Calculated results with some random noise added

approximate r2SCAN run on Al1 N1 in P6_3mc, migration of the helium interstitial, wurtzite, q=0 finished: migration barrier along [0 0 1] = 1.85 eV
approximate r2SCAN run on TaC in Fm-3m, Re migration by the vacancy mechanism, rock-salt, on Ta's site, paired with a vacancy of Ta (remark: The lowest form has the vacancy as far from the guest as the definition allows, so they may repel, and be kept together only by the definition) finished: 3D migration barrier = 4.62 eV
approximate r2SCAN run on Pt in Fm-3m, V_Pt-mediated Al_Pt diffusion, fcc finished: 3D migration barrier = 0.89 eV
approximate HSE06 run on Hf1 O2 in P2_1/c, migration of the cobalt interstitial, monoclinic, q=0, unpaired electrons: 1 finished: migration barrier within the (1 0 0) plane = 2.27 eV
approximate r2SCAN run on Ni1 Si2 in Fm-3m, V_Ni-mediated Co_Ni diffusion, fluorite-type (remark: The final single points moved r2SCAN's barrier by +0.30 eV, so it depends on the k-points, or on which electronic state a run finds; In r2SCAN the search met a form with two or more host atoms on other elements' sites, 2.0 eV under the path's top; The r2SCAN search in 96 sites also met a path whose top is at only about 3.0 eV) finished: 3D migration barrier = 4.34 eV
approximate r2SCAN run on ZnO in P63mc, Ti migration by the interstitial mechanism, wurtzite, charge +4 (remark: In r2SCAN a form with the displaced host atom further from the guest, or the host further rearranged, lies up to 0.5 eV below the lowest compact form) finished: migration barrier within the (0 0 1) plane = 1.29 eV
approximate r2SCAN run on O2 Ti1 in I4_1/amd, V_Ti-mediated Si_Ti diffusion, anatase, q=-4 finished: migration barrier along [1 0 0] = 2.1 eV
approximate HSE06 run on Ge1 O2 in P4_2/mnm, migration of the silver interstitial, rutile, q=+1 finished: migration barrier along [0 0 1] = 0.32 eV